Estimated by a model fitted to DFT

Formula & System & Functional & Binding energy of the complex for (C$_{\mathrm{Hf}}$–H$_{\mathrm{i}}$)$^{3+}$ from C$_{\mathrm{Hf}}^{2+}$ + H$_{\mathrm{i}}^{+}$ (positive = bound) [eV] \\
\hline
monoclinic HfO$_2$ & C–H defect pair (C$_{\mathrm{Hf}}$–H$_{\mathrm{i}}$) & ML-HSE06 & 0.8 \\